- triclinic PH₁₃C₁₃NClO (P1̄): ML-r²SCAN+rVV10 effective mass (holes) 10.2 mₑ
- orthorhombic AgLaSrSe₃ (Pnma): ML-r²SCAN+rVV10 effective mass (holes) 1.10 mₑ